Na5PaS5 in P42/mbc by ML-DFT (r2SCAN) => hole mass 2.43 m_e